Surrogate-model predictions

surrogate HSE06 run on baddeleyite-type HfO2, complex of an indium atom occupying a hafnium site and niobium substituting for hafnium finished: binding energy (positive if they attract) (In_Hf(0) + Nb_Hf(+1) → In_Hf–Nb_Hf(+1)) = 0.12 eV
ML-predicted HSE06 run on 4H-SiC, Cl on C's site next to Ti on Si's site finished: charge-neutral pair binding energy = 1.44 eV
estimated HSE06 run on wurtzite GaN, nearest-neighbour pair of O substituting for N and K at an interstitial site finished: stabilization energy of the pair in O_N(+1) + K_i(+1) → O_N–K_i(+2) = -0.48 eV
ML-predicted HSE06 run on θ-Al2O3, V_O-Be_i pair finished: complex binding energy, v_O(0) + Be_i(+1) → v_O–Be_i(+1) = 1.6 eV